Surrogate-model predictions

Compound	Theory	Remark	Result
Ti (0001)/Hf-terminated SrHfO3 (010) (orthorhombic perovskite type) interface	ML-estimated r2SCAN+rVV10	this method failed a lab check: a work of adhesion's change between two substrates	work of interfacial separation per unit area 2.35 J/m²
Fm-3m Pd(100) on P4/nmm PbClF(001)	ML-estimated r2SCAN+rVV10	this method failed a lab check: work of separation	interface separation energy 0.8 J/m²
film of Cu2SnTe3 (010) [Imm2] on ScNiBi (110) [F-43m]	ML-estimated r2SCAN+rVV10	this method failed a lab check: work of separation	interface separation energy 1.8 J/m²
La (001)/OsO2 (101) (rutile type) interface	ML-estimated r2SCAN+rVV10	this method has passed no lab check, and failed one on pairs that react	work of interfacial separation per unit area 4.02 J/m²